Estimated by a model fitted to DFT

We ran ML-predicted r²SCAN+rVV10 on bcc tantalum(110)/monoclinic lanthanum tantalate (001) (remark: this method failed a lab check: work of separation) and found that its separation work is 1.5 J/m^2.
When CrB-type tantalum monoboride (010)/body-centered tetragonal indium(110) is calculated with ML-predicted r²SCAN+rVV10, the separation work is 3.17 J/m^2.
We ran ML-predicted r²SCAN+rVV10 on cementite-type Cr3C(001)/tetragonal rubidium tetrafluoroaluminate (100) (remark: this method failed a lab check: work of separation) and found that its separation work is 1.07 J/m^2.
When cubic iron(II,III) oxide (100)/rhombohedral PdCoO2(01-12) is calculated with ML-predicted r²SCAN+rVV10, the separation work is 2.22 J/m^2.
We ran ML-predicted r²SCAN+rVV10 on orthorhombic copper monotelluride (001)/tetragonal yttrium phosphate (110) (remark: this method failed a lab check: work of separation) and found that its separation work is 0.24 J/m^2.
When trigonal V6C5(0001)/trigonal CaMg2As2(0001) is calculated with ML-predicted r²SCAN+rVV10 (remark: this method failed a lab check: work of separation), the separation work is 1.64 J/m^2.
We ran ML-predicted r²SCAN+rVV10 on I4/m Nb5Se4(110) on I41/a SrMoO4(101) (remark: this method failed a lab check: work of separation) and found that its separation work is 0.66 J/m^2.
We ran ML-predicted r²SCAN+rVV10 on monoclinic lanthanum niobate (010)/tetragonal platinum(II) sulfide (112) and found that its separation work is 0.93 J/m^2.